Estimates for ideal, clean interfaces

## film of Cr(110) on Sn-ended Ti₂SnC(0001)
estimated r²SCAN+rVV10 results
remark: this method has passed no lab check, and failed one on pairs that react
separation work: 3.1 J m-2

## tetragonal Ca₄As₂O(101) with a body-centered cubic Na(110) overlayer
estimated r²SCAN+rVV10 results
remark: this method failed a lab check: work of separation
ideal work of separation (W_sep): 0.6 J m-2

## cubic spinel ZnAl₂S₄(100) with a rock-salt NbN(100) overlayer
estimated r²SCAN+rVV10 results
remark: this method failed a lab check: work of separation
ideal work of separation (W_sep): 1 J m-2

## face-centered cubic Pt(100) with a cubic TaN(100) overlayer
estimated r²SCAN+rVV10 results
ideal work of separation (W_sep): 4.4 J m-2

## tetragonal Rb₂HgO₂(001) with a cubic NbO(100) overlayer
estimated r²SCAN+rVV10 results
remark: this method failed a lab check: work of separation
ideal work of separation (W_sep): 1.6 J m-2

## orthorhombic perovskite NaMgF₃(101) with a cubic AlP(100) overlayer
estimated r²SCAN+rVV10 results
ideal work of separation (W_sep): 1.2 J m-2

## K2NiF4-type Ba₂ZrS₄(001) with an inverse perovskite Ti₃AlN(100) overlayer
estimated r²SCAN+rVV10 results
remark: this method failed a lab check: work of separation
ideal work of separation (W_sep): 1.3 J m-2

## tetragonal Ca₄As₂O(001) with a cubic K₂PtCl₆(100) overlayer
estimated r²SCAN+rVV10 results
ideal work of separation (W_sep): 0.6 J m-2

## P63/mmc Nb4AlC3(0001) on Pm-3m Sr3BiN(110)
estimated r²SCAN+rVV10 results
remark: this method failed a lab check: work of separation
ideal work of separation (W_sep): 1.1 J m-2

## tetragonal Zr₂Ni(211) with a hexagonal Mg(0001) overlayer
estimated r²SCAN+rVV10 results
ideal work of separation (W_sep): 2.2 J m-2

## Pnma SrRuO3(010) on P63/mcm Zr5Si3(10-10)
estimated r²SCAN+rVV10 results
ideal work of separation (W_sep): 4.9 J m-2

## monoclinic Cu₆Sn₅(001) with an orthorhombic perovskite SrNbO₃(010) overlayer
estimated r²SCAN+rVV10 results
ideal work of separation (W_sep): 1.7 J m-2

## Fm-3m ScSe(100) on P63mc ZnO(11-20)
estimated r²SCAN+rVV10 results
remark: this method failed a lab check: work of separation
ideal work of separation (W_sep): 1.9 J m-2

## tetragonal NbPd₃(101) with a γ-Ni(100) overlayer
estimated r²SCAN+rVV10 results
ideal work of separation (W_sep): 5.1 J m-2

## film of Tl(0001) on NiSi(011)
estimated r²SCAN+rVV10 results
remark: this method has passed no lab check, and failed one on pairs that react
separation work: 1.4 J m-2

## Bi(0001) on Si-ended RuSi(111) (caesium chloride structure)
estimated r²SCAN+rVV10 results
remark: this method has passed no lab check, and failed one on pairs that react
separation work: 0.9 J m-2